Estimated by a model fitted to DFT

Pd(001) on TaSi2(11−21) (C40 structure) by ML-estimated r2SCAN+rVV10 (remark: this method has passed no lab check, and failed one on pairs that react) → work of separation W_sep 4.41 J/m2
TaN(10-11) (P-6m2)/Y2C(0001) junction by ML-estimated r2SCAN+rVV10 → work of separation W_sep 2.55 J/m2
Pnma Pt2Ge3(100) on Fm-3m TaN(100) by ML-estimated r2SCAN+rVV10 → work of separation W_sep 2.17 J/m2
TiNiSn(110)/LaCuOS(001) junction by ML-estimated r2SCAN+rVV10 → work of separation W_sep 2.37 J/m2
triclinic HfZrO4(101) [baddeleyite (-101)]/MgCN2(01-12) junction by ML-estimated r2SCAN+rVV10 → work of separation W_sep 1.58 J/m2
Au(100)/Ti3AlC(110) junction by ML-estimated r2SCAN+rVV10 → work of separation W_sep 4.35 J/m2
P6/mmm TiB2(10-11) on Pnma Fe3C(110) by ML-estimated r2SCAN+rVV10 → work of separation W_sep 4.28 J/m2
Fm-3m Yb(100) on Cmcm LaRh(010) by ML-estimated r2SCAN+rVV10 → work of separation W_sep 1.39 J/m2
AgCl(100)/KBrO3(11-20) junction by ML-estimated r2SCAN+rVV10 → work of separation W_sep 0.44 J/m2
Ni3P(110)/PrMg2(110) junction by ML-estimated r2SCAN+rVV10 → work of separation W_sep 2.79 J/m2
RuAl(100)/NbB2(0001) junction by ML-estimated r2SCAN+rVV10 → work of separation W_sep 6.08 J/m2
TiSi2(010) (Cmcm)/InSe(0001) (P-6m2) junction by ML-estimated r2SCAN+rVV10 (remark: this method failed a lab check: work of separation) → work of separation W_sep 1.05 J/m2
MgF2(100)/Si(110) junction by ML-estimated r2SCAN+rVV10 → work of separation W_sep 0.61 J/m2
HfGe2(010)/ScRh3(110) junction by ML-estimated r2SCAN+rVV10 → work of separation W_sep 4.64 J/m2
Co2FeAl(111)/Ag(100) junction by ML-estimated r2SCAN+rVV10 → work of separation W_sep 2.56 J/m2
Na(100)/RbYS2(0001) junction by ML-estimated r2SCAN+rVV10 (remark: this method failed a lab check: work of separation) → work of separation W_sep 0.49 J/m2
Re-terminated ReB2(0001)/Sc(0001) interface by ML-estimated r2SCAN+rVV10 (remark: this method has passed no lab check, and failed one on pairs that react) → work of separation W_sep 4.47 J/m2
RuAl(100)/Zr3Ge(100) junction by ML-estimated r2SCAN+rVV10 → work of separation W_sep 5.66 J/m2
PtIn2(111)/Zr5Te4(110) junction by ML-estimated r2SCAN+rVV10 → work of separation W_sep 0.94 J/m2
Pm-3n V3Ge(111) on Fm-3m Ac(111) by ML-estimated r2SCAN+rVV10 → work of separation W_sep 2.72 J/m2
CsF(100)/hexagonal CdS(10-10) junction by ML-estimated r2SCAN+rVV10 → work of separation W_sep 0.46 J/m2
P-3m1 PtSe2(0001) on Pm-3m ZrRh3(110) by ML-estimated r2SCAN+rVV10 → work of separation W_sep 2.02 J/m2
monoclinic HfZrO4(001) [ferroelectric hafnia (100)]/SiO2(001) (P4_12_12) junction by ML-estimated r2SCAN+rVV10 → work of separation W_sep 3.18 J/m2
Hf-terminated HfB2(0001)/Ni(111) interface by ML-estimated r2SCAN+rVV10 (remark: this method has passed no lab check, and failed one on pairs that react) → work of separation W_sep 5.38 J/m2